Task: estimate the ML-r2SCAN+rVV10 result for K2AsP2 (Fmmm) (remark: without LO-TO splitting).
Answer: top optical phonon 460 cm-1

Q: What does ML-HSE06+SOC give for In0.1875Al0.8125P/GaAs0.8125Sb0.1875 on AlAs(001) (remark: this method failed a lab check)?
A: The electron barrier from the first layer into the second is 0.13 eV.

Task: estimate the ML-r2SCAN+rVV10 result for TaN (10-11) (P-6m2) on top of Ruddlesden-Popper Ca3Ti2O7 (100) (remark: this method failed a lab check).
Answer: work of separation 2.59 J/m²

Q: What does ML-r²SCAN give for BaCaNi10 (Pmmm)?
A: The plasma frequency is 3.72 eV.

Task: estimate the ML-r2SCAN+U+rVV10 result for sodium molybdenum chloride (Na2MoCl6) (P3) (at 300 K).
Answer: isotopically pure lattice thermal conductivity 0.80 W/(m K)

Q: What does ML-HSE06+SOC give for Hg0.375Mg0.625Te/GaSb on CdTe(001) (remark: this method failed a lab check)?
A: The hole barrier from the first layer into the second is -1.00 eV.

Task: estimate the ML-HSE result for palladium rhodium fluoride (PdRhF6) (P21/c).
Answer: predicted band gap 1.41 eV

Task: estimate the ML-r2SCAN with HSE06 band edges result for antisite Mg on the Be sublattice (Mg_Be) in magnesium beryllium nitride (Mg3Be10N8) (P-3m1) (remark: further charges may be stable).
Answer: transition level above valence band (+1/0) 0.01 eV